# Approximate values from a learned model for possibly hypothetical materials (not calculations)

Calculations on amorphous Al63Si37 oxynitride with 27% N with ML-r2SCAN+rVV10 (remark: a learned potential made the glass) yield a formation energy of -2.5 eV atom⁻¹.

Calculations on triclinic C₁₂H₁₂BS₈Tl(011̄) [P1] (from the bulk band edges) with ML-r2SCAN+rVV10 yield a valence band maximum below the vacuum level of 5.1 eV.

Calculations on the Se vacancy in tetragonal CuCd₂AlSe₄ [I4̄] (in the growth that favours it most) with ML-r2SCAN+rVV10 with HSE06 band edges (remark: further charges may be stable) yield a defect formation energy E^f for a mid-gap Fermi level of 2.1 eV.

Calculations on cubic InP(110) on a tetragonal Ba₂CaWO₆(001) substrate with ML-r2SCAN+rVV10 with HSE06 band edges yield a valence band step from Ba₂CaWO₆ to InP of 2.2 eV.